Values estimated by a neural network (not first-principles results):

ML-r2SCAN+U run on Y7Cu16IrO32 (space group #5) finished: energy of formation = -1.77 eV per atom
ML-r2SCAN run on Al2O3–crystalline IrNb interface, interfacial oxygen 2 nm⁻² (remark: a learned potential made the glass; this method failed a lab check) finished: effective work function = 4.50 eV
ML-r2SCAN+rVV10 run on stack of two TiNbTe4 monolayers (remark: this method failed a lab check) finished: work of separation = 0.371 J/m²
ML-r2SCAN run on SnSi3O8 (space group Cmmm), temperature: 300 finished: mean lattice thermal conductivity with one isotope of each element at 300 K by the Boltzmann equation in r2SCAN = 29.9 W/(m K)